# ML estimates for known or invented materials (not first-principles results)

YGeIr (Imma) | ML-r²SCAN | DOS at E_F 0.368 per eV per atom
Sc4Ir5Al (P4/mmm) | ML-r²SCAN | DOS at E_F 0.157 per eV per atom
La6P2TeCl3 (C2/m) | ML-r2SCAN+rVV10 | DOS at E_F 0.454 per eV per atom
La2CoGa7 (P-4m2) | ML-r²SCAN | DOS at E_F 0.305 per eV per atom
Zr2Ta3Cu (R-3m) | ML-r²SCAN | DOS at E_F 1.12 per eV per atom
BaBi2Sb2 (I4_1/amd) | ML-r2SCAN+rVV10 | DOS at E_F 0.372 per eV per atom
MgNi2Zn (Cmce) | ML-r²SCAN | DOS at E_F 0.363 per eV per atom
Ba5CaGa4 (C2/m) | ML-r²SCAN | DOS at E_F 0.524 per eV per atom
BaY2Ru3 (P4/mmm) | ML-r²SCAN | DOS at E_F 0.680 per eV per atom
La2ZnRh3P4 (P-4m2) | ML-r²SCAN | DOS at E_F 0.331 per eV per atom
Er2NZn (P2_1/m) | ML-r²SCAN | DOS at E_F 0.395 per eV per atom
La3ScCo5Si6 (P4/nmm) | ML-r²SCAN | DOS at E_F 0.602 per eV per atom
GaBiRh (P3m1) | ML-r2SCAN+rVV10 | DOS at E_F 0.399 per eV per atom
Ba2RuAu3Al4 (P-4m2) | ML-r²SCAN | DOS at E_F 0.527 per eV per atom
TaMnNiIr (Pmmm) | ML-r²SCAN | DOS at E_F 0.493 per eV per atom
Pd5As (C2/m) | ML-r²SCAN | DOS at E_F 0.511 per eV per atom
La3Mg3CuAuZn (P-6) | ML-r²SCAN | DOS at E_F 0.83 per eV per atom
Sc24Si3GeP4 (R-3m) | ML-r²SCAN | DOS at E_F 0.72 per eV per atom
Cr4GeTeC2 (P-6m2) | ML-r²SCAN | DOS at E_F 0.424 per eV per atom
La23Cu3Ag7Pd11 (Cmmm) | ML-r²SCAN | DOS at E_F 0.84 per eV per atom
Sc3AgCu (Cmcm) | ML-r²SCAN | DOS at E_F 0.682 per eV per atom
Ba2ScGa3FeAu3 (Fmmm) | ML-r²SCAN | DOS at E_F 0.505 per eV per atom
Ni3AlSi2 (P6/mmm) | ML-r²SCAN | DOS at E_F 0.341 per eV per atom
Mg2Co3NiAs4 (Pm) | ML-r²SCAN | DOS at E_F 0.415 per eV per atom
MnVSe3F (P4/mmm) | ML-r2SCAN+rVV10 | DOS at E_F 0.373 per eV per atom
La2Pt3InAl4 (P-4m2) | ML-r²SCAN | DOS at E_F 0.587 per eV per atom
Pd7In2Ga2 (C2/m) | ML-r²SCAN | DOS at E_F 0.336 per eV per atom
Mg8InBi6 (C2) | ML-r2SCAN+rVV10 | DOS at E_F 0.203 per eV per atom
Ca2RhPt3Sc4 (P-4m2) | ML-r²SCAN | DOS at E_F 0.562 per eV per atom
GdNi2P2 (I4/mmm) | ML-r²SCAN | DOS at E_F 0.303 per eV per atom
MoMg5 (P6_322) | ML-r²SCAN | DOS at E_F 0.515 per eV per atom
Ag7Bi2 (P4_2/mnm) | ML-r²SCAN | DOS at E_F 0.279 per eV per atom